Machine-learning estimates, not calculations

With ML-predicted HSE06, we obtain for W on Al's site next to Zn on Al's site in zinc-blende AlAs (F-43m) a binding energy for E_F pinned at the valence band's top of 0.91 eV.
Calculations on As on N's site next to Cl on N's site in wurtzite AlN with ML-estimated HSE06 yield a binding energy (positive if they attract) (Fermi level at mid-gap) of 0.06 eV.
With estimated HSE06, we obtain for a single Co interstitial immediately neighbouring the F-on-O substitution in m-ZrO2 (remark: shallow levels aren't counted) a (+1/0) level measured from the valence band maximum of 4.51 eV.
Calculations on a single Na interstitial adjacent to one N atom in place of a host P atom in cubic GaP with ML-estimated HSE06 yield a pair binding energy for a Fermi level at mid-gap of -0.03 eV.